# Neural-network predictions for possibly hypothetical materials (not first-principles results)

ML-HSEsol run on Mg7AlHg7GeTe15 (Pmn21) finished: ε_inf = 7.50
ML-hybrid DFT (HSE06) run on Ba3Fe2CoAs4O17 (P21/c) finished: ε_inf = 3.33
ML-hybrid DFT (HSE06) run on Li2CuVS4 (Fddd) finished: ε_inf = 5.16
ML-DFT (r2SCAN) run on YInTeSe (R3m) finished: ion-clamped dielectric constant (r²SCAN) = 9.0
ML-DFT (r2SCAN) run on Li6MgPbO7 (P-1) finished: ion-clamped dielectric constant (r²SCAN) = 3.77
ML-DFT (r2SCAN) run on Ba3SeF3 (R-3) finished: ion-clamped dielectric constant (r²SCAN) = 4.97
ML-DFT (r2SCAN) run on Ca3Si2P4 (P21/c) finished: ε_inf = 8.5
ML-hybrid DFT (HSE06) run on Ti2In6GeO15 (P-1) finished: ε_inf = 4.48
ML-DFT (r2SCAN) run on Cd2AlPaS6 (P21/c) finished: ion-clamped dielectric constant (r²SCAN) = 6.94
ML-hybrid DFT (HSE06) run on MnWO3F2 (Pmmn) finished: ε_inf = 3.34
ML-hybrid DFT (HSE06) run on barium aluminum niobate (Fm-3m) finished: ε_inf = 4.33
ML-hybrid DFT (HSE06) run on SrGa2(Nb2O7)2 (P-1) finished: ε_inf = 3.38